# Output of a DFT surrogate for known or invented materials (not first-principles results)

## orthorhombic Ba₅As₂O₂ (space group Fmmm, no. 69)
ML-r2SCAN+rVV10 results
valence-band hole effective mass: 0.67 m_e